TiS2 in P63mc by ML-r2SCAN and r2SCAN+rVV10 => static permittivity 106